# A fitted model's guesses for materials that may not exist

Calculations on the (100) surface of Sr4Fe3IrSi4 in Cmmm with ML-r²SCAN yield a surface energy σ of 0.66 J m-2. With ML-r2SCAN+U, we obtain for the cesium cerium oxide CsCe12O24 in P2/m, No. 10 (remark: without LO-TO splitting) an ω_max(Γ) of 667 cm^-1. With ML-r²SCAN, we obtain for the strontium cadmium oxide Sr2CdO3 in P-3m1, No. 164 an electronic part of the relative permittivity at the r²SCAN level of 4.02. With ML-r2SCAN+rVV10, we obtain for P42/nmc ZrO2(001) on I4/mmm La2O2Te(102) (remark: this method failed a lab check) an interfacial work of separation of 0.90 J m-2. Calculations on the thallium aluminum zinc oxide TlAlZnO4 in P63, No. 173 with ML-r²SCAN yield an estimated band gap of 1.47 eV. With ML-r²SCAN, we obtain for the (110) facet of rubidium mercury oxide Rb2HgO2 in I4/mmm, No. 139 an E_vac − E_VBM of 4.05 eV. With ML-HSE06 + spin-orbit coupling, we obtain for ZnSe0.4375Te0.5625/InAs0.375P0.625 on In0.9375Ga0.0625As(001) (remark: this method failed a lab check) a hole barrier from the first layer into the second layer of -0.04 eV. Calculations on the KF(100)/ZnGeAs2(110) interface with ML-r2SCAN+rVV10 with HSE06 band edges yield a hole barrier from the film into the substrate of -3.46 eV. With an ML model of a dielectric-dependent hybrid + spin-orbit coupling, we obtain for the β-Al0.25In0.5Ga1.25O3–β-In0.25Al0.75GaO3 heterointerface, strained to β-Ga2O3 (001) (remark: this method failed a lab check) a hole barrier from the first layer into the second layer of 0.22 eV. With ML-r2SCAN+rVV10, we obtain for C2H6BaN8O4 in C2/c a B0 of 36.4 GPa. Calculations on the (010) surface of Y2P4O9 in P2/c (from the bulk band edges) with ML-HSE yield an E_vac − E_VBM of 6.76 eV. With ML-HSE06 + spin-orbit coupling, we obtain for the Ga0.375In0.625As–In0.3125Al0.25Ga0.4375As0.75Sb0.25 heterointerface, strained to InP (001) (remark: this method failed a lab check) an electron barrier from the first layer into the second layer of 0.49 eV. With ML-r2SCAN+rVV10 with HSE06 band edges, we obtain for MgWO4(−111) with an Ir(111) overlayer an n-type Schottky barrier of 1.30 eV. With ML-r²SCAN, we obtain for Ir solute in Ru at 850 K an intergranular segregation free energy of -0.15 eV. With ML-r2SCAN+rVV10, we obtain for the (011) facet of P2 Pb1 S4 in Pna21, No. 33 a surface energy σ of 0.28 J m-2. Calculations on bilayer Mo6AgTe6 with ML-r2SCAN+rVV10 (remark: this method failed a lab check) yield a work of adhesion of 0.348 J m-2. With ML-r2SCAN+rVV10, we obtain for C5H8CuO5 in P21/c, No. 14 an estimated band gap of 1.74 eV. With ML-r2SCAN+rVV10 with HSE06 band edges, we obtain for Cu(100) on La2O2Te(103), lattice match 4 (remark: this method failed a lab check) an n-type Schottky barrier of 1.29 eV. With ML-r²SCAN, we obtain for the (013) facet of Ca2 Ge2 In6 Pb3 Pd5 Rh2 in Amm2, No. 38 a surface energy σ of 0.87 J m-2. Calculations on a crystalline Os3Nb electrode on amorphous ZrO2 with ML-r²SCAN (remark: a learned potential made the glass) yield an unrelaxed work of separation of 2.94 J m-2. Calculations on Se0.83Te0.17 glass with ML-r2SCAN+rVV10 (remark: a learned potential made the glass) yield a formation energy of 0.10 eV atom⁻¹. Calculations on amorphous Ti52Al48 oxynitride with 31% N with ML-r2SCAN+rVV10 (remark: a learned potential made the glass) yield a formation energy of -2.66 eV atom⁻¹. Calculations on C4 S3 Se4 in Pbcn, No. 60 with ML-r2SCAN+rVV10 yield a valence-band hole effective mass of 2.12 mₑ. Calculations on the (001) facet of intermetallic Zr2Zn in I4/mmm, No. 139 with ML-r²SCAN yield a surface energy σ of 1.62 J m-2.